Learned estimates of DFT results for materials that may not exist (not simulated directly)

C<sub>14</sub>H<sub>14</sub>ClN (P-1, triclinic) was studied in ML-r2SCAN with spin–orbit coupling, where its CB spin splitting equals 0.0 meV.

Within ML-r²SCAN, Ba<sub>2</sub>InUS<sub>6</sub> (Pmn2<sub>1</sub>, orthorhombic) is found to have an A<sub>U</sub> of 0.31.

Fm-3m Al(111) on F-43m GaP(100), fit 2 was studied in ML-r2SCAN+rVV10 with HSE06 band edges (remark: this method failed a lab check), where its Schottky barrier Φ<sub>p</sub> equals 0.79 eV.

Sr<sub>2</sub>Cu<sub>4</sub>SnSi<sub>3</sub> (P-4m2, tetragonal) was studied in ML-r²SCAN, where its localised surface plasmon Q factor (−ε<sub>1</sub>/ε<sub>2</sub>) for 633 nm light equals 0.74.

Within ML-r2SCAN+rVV10 shifted to the HSE06 gap, C<sub>4</sub>Na<sub>6</sub>N<sub>4</sub>O (P2<sub>1</sub>/c, monoclinic) is found to have a refractive index at 589 nm of 1.69.

LaZrPd6 (P4/mmm) was studied in ML-r²SCAN, where its product of bulk resistivity and mean free path (ρ<sub>0λ</sub>) along the optimal axis equals 24.9 ×10⁻¹⁶ Ω m².

CaLaYMoO6 (Pc) was studied in ML-r2SCAN+U, where its slope of E<sub>g</sub> versus pressure equals -4 meV/GPa.

C9H12BGaO4 (P21) was studied in ML-r2SCAN with spin–orbit coupling, where its electronic band gap at the r2SCAN+SOC level equals 4.09 eV.

Within ML-r²SCAN, Ta2NbAl3O12 (P-1) is found to have an estimated bandgap volume deformation potential α<sub>V</sub> of -2.15 eV.

Within ML-r²SCAN, Sc<sub>2</sub>MgZrNi (P4/mmm, tetragonal) is found to have an imaginary part of the interband dielectric function at 1.25 eV of 28.2.

Sc13Cd3Cu2Rh14 (Imm2) was studied in ML-r²SCAN, where its hyperbolic spectral bandwidth Δ(ħω) equals 0.000 eV.

Bi<sub>3</sub>Se<sub>2</sub>Te(011) surface (Immm, orthorhombic) was studied in ML-r²SCAN, where its azimuthally averaged tensile surface stress equals 0.42 N/m.

Within ML-r2SCAN+rVV10, MnZrO<sub>3</sub> (P2<sub>1</sub>/m, monoclinic) (temp. 300 K) is found to have a median heat-carrier speed of 3.31 km s⁻¹.

Within ML-HSE06 with spin–orbit coupling, the interface of SiGe (Ge content 34.375%) with SiGe (Ge content 12.5%), coherently strained to (001)-oriented Si is found to have an estimated band gap of Si<sub>0.875</sub>Ge<sub>0.125</sub> of 1.03 eV.

Within ML-r2SCAN with spin–orbit coupling, Ba<sub>16</sub>Hf<sub>7</sub>GeO<sub>32</sub> (P4/mmm, tetragonal) is found to have an electronic band gap at the r2SCAN+SOC level of 3.60 eV.

La<sub>6</sub>Mg<sub>23</sub> (Fm-3m, cubic) was studied in ML-r²SCAN, where its visible light transmission (VLT) through a 10 nm film equals 25.5 %.

Within ML-r2SCAN+rVV10 shifted to the HSE06 gap, SrCaPH (P6<sub>3</sub>mc, hexagonal) is found to have an optical absorption edge at 10 μm⁻¹ (direct transitions only) of 3.00 eV.

fcc palladium(111) on a cubic carbon(100) substrate was studied in ML-r2SCAN+rVV10 with HSE06 band edges (remark: this method failed a lab check), where its Schottky barrier Φ<sub>p</sub> equals 1.09 eV.

Within ML-r2SCAN+rVV10, a-Si<sub>0.83</sub>Y<sub>0.17</sub>O<sub>1.35</sub>N<sub>0.38</sub> (remark: a learned potential made the glass) is found to have an average bond distance of 1.819 angstrom.

Within ML-r²SCAN, Rh<sub>4</sub>PdIn<sub>5</sub> (P4/mmm, tetragonal) is found to have a real part of the dielectric function at 633 nm of -0.9.

BaSbO<sub>3</sub> (R-3, rhombohedral) was studied in ML-r2SCAN+U, where its zero-point energy correction equals 50.1 meV per atom.

ScLaTi2As2 (I4mm) was studied in ML-r²SCAN, where its stiffness matrix element C<sub>13</sub> equals 54 GPa.

EuVO4 (I41/amd) was studied in ML-r2SCAN shifted to the HSE06 gap, where its maximum theoretical PV efficiency for a 0.5-micrometer-thick absorber (direct absorption only) equals 1.3 %.

Ba<sub>2</sub>CoCuN (P4/mmm, tetragonal) was studied in ML-r2SCAN+rVV10, where its localised surface plasmon Q factor (−ε<sub>1</sub>/ε<sub>2</sub>) for 633 nm light equals 0.04.